Machine-learning estimates, not calculations

At the estimated r2SCAN+rVV10 level, V3B2(100) (P4/mbm) covered by Pt(111) (Fm-3m) shows an ideal work of separation (W_sep) of 5.78 J/m². According to estimated r2SCAN+rVV10, Zr5Si3(10-10) (P6_3/mcm) covered by SrHg(110) (Pm-3m) has an ideal work of separation (W_sep) of 2.06 J/m². According to estimated r2SCAN+rVV10, MgAg(100) (Pm-3m) covered by NiSi(001) (Pnma) has an ideal work of separation (W_sep) of 2.5 J/m². According to estimated r2SCAN+rVV10, OsP2(010) (Pnnm) covered by GaAs(111)B (F-43m) has an ideal work of separation (W_sep) of 1.52 J/m². At the estimated r2SCAN+rVV10 level, GaAs(110) (F-43m) covered by PtSb(10-10) (P6_3/mmc) (remark: this method failed a lab check: work of separation) shows an ideal work of separation (W_sep) of 1.13 J/m². According to estimated r2SCAN+rVV10, P4/mmm CuAu(101) on C2/c BiO2(11-1) (remark: this method failed a lab check: work of separation) has an ideal work of separation (W_sep) of 1.23 J/m². At the estimated r2SCAN+rVV10 level, Ta3N5(001) (Cmcm) covered by Nb2O5(100) (C2/c) shows an ideal work of separation (W_sep) of 1.42 J/m². At the estimated r2SCAN+rVV10 level, R-3m SrSn2As2(0001) on P21/m MoTe2(001) shows an ideal work of separation (W_sep) of 0.34 J/m². According to estimated r2SCAN+rVV10, TaRu(110) (P4/mmm) covered by SrPd5(10-10) (P6/mmm) has an ideal work of separation (W_sep) of 4.61 J/m². At the estimated r2SCAN+rVV10 level, Co2FeAl(111) (Fm-3m) covered by FePd(001) (P4/mmm) shows an ideal work of separation (W_sep) of 5.37 J/m². At the estimated r2SCAN+rVV10 level, ScAuSn(110) (F-43m) covered by Co2FeSi(110) (Fm-3m) (remark: this method failed a lab check: work of separation) shows an ideal work of separation (W_sep) of 2.89 J/m². According to estimated r2SCAN+rVV10, Sr2TiO4(001) (I4/mmm) covered by TiAl(110) (P4/mmm) (remark: this method failed a lab check: work of separation) has an ideal work of separation (W_sep) of 2.08 J/m². According to estimated r2SCAN+rVV10, Cu2GeTe3(010) (Imm2) covered by Cs(100) (Im-3m) has an ideal work of separation (W_sep) of 1.36 J/m². According to estimated r2SCAN+rVV10, TaSi2(10-10) (P6_422) covered by Ac(110) (Fm-3m) has an ideal work of separation (W_sep) of 2.54 J/m². According to estimated r2SCAN+rVV10, BaTiO3(110) (P4mm) covered by IrP3(110) (Im-3) has an ideal work of separation (W_sep) of 1.2 J/m². At the estimated r2SCAN+rVV10 level, Li2Se(110) (Fm-3m) covered by BaSnO3(100) (Pm-3m) shows an ideal work of separation (W_sep) of 1.34 J/m². At the estimated r2SCAN+rVV10 level, CeO2(111) (Fm-3m) covered by NbTe2(20-1) (C2/m) (remark: this method failed a lab check: work of separation) shows an ideal work of separation (W_sep) of 0.47 J/m². At the estimated r2SCAN+rVV10 level, the Al-terminated Ta2AlC(0001)/Ta(110) interface (remark: this method has passed no lab check, and failed one on pairs that react) shows a separation work of 4.39 J/m². At the estimated r2SCAN+rVV10 level, LaSeF(10-10) (P6_3/mmc) covered by LiBr(100) (Fm-3m) shows an ideal work of separation (W_sep) of 0.38 J/m². At the estimated r2SCAN+rVV10 level, Pnnm CuSe2(101) on Cmcm SrSn(001) shows an ideal work of separation (W_sep) of 1.62 J/m². According to estimated r2SCAN+rVV10, Cu2CdSiSe4(010) (Pmn2_1) covered by Sc2C(01-11) (P-3m1) (remark: this method failed a lab check: work of separation) has an ideal work of separation (W_sep) of 1.67 J/m². According to estimated r2SCAN+rVV10, Ibam Ti6Ge5(010) on P4/mmm NbIr(110) has an ideal work of separation (W_sep) of 3.97 J/m². According to estimated r2SCAN+rVV10, the MgO(110)/Mg(0001) interface (remark: this method failed a lab check: a work of adhesion's change between two substrates) has a separation work of 1.49 J/m². According to estimated r2SCAN+rVV10, Fm-3m YB12(110) on C2/m Hf2Te(001) has an ideal work of separation (W_sep) of 2.15 J/m². According to estimated r2SCAN+rVV10, Pm-3m ScRh3(110) on Fm-3m Li2Te(110) (remark: this method failed a lab check: work of separation) has an ideal work of separation (W_sep) of 1.54 J/m². At the estimated r2SCAN+rVV10 level, I4/mmm WSi2(110) on Fm-3m Ag(111) shows an ideal work of separation (W_sep) of 2.34 J/m². According to estimated r2SCAN+rVV10, Hf(0001) (P6_3/mmc) covered by Hf3Ge(100) (P4_2/n) has an ideal work of separation (W_sep) of 3.64 J/m². At the estimated r2SCAN+rVV10 level, ZrNi3(10-10) (P6_3/mmc) covered by YSi2(11-20) (P6/mmm) shows an ideal work of separation (W_sep) of 3.32 J/m². At the estimated r2SCAN+rVV10 level, InVO4(010) (Cmcm) covered by NiTe2(0001) (P-3m1) (remark: this method failed a lab check: work of separation) shows an ideal work of separation (W_sep) of 0.42 J/m². According to estimated r2SCAN+rVV10, Bi2Te2Se(0001) (R-3m) covered by V2B3(010) (Cmcm) (remark: this method failed a lab check: work of separation) has an ideal work of separation (W_sep) of 1.83 J/m². At the estimated r2SCAN+rVV10 level, I4/mcm W2B(101) on Pm-3m AuZn(111) shows an ideal work of separation (W_sep) of 3.4 J/m². According to estimated r2SCAN+rVV10, SrMg2N2(10-11) (P-3m1) covered by FeNi3(100) (Pm-3m) (remark: this method failed a lab check: work of separation) has an ideal work of separation (W_sep) of 1.21 J/m².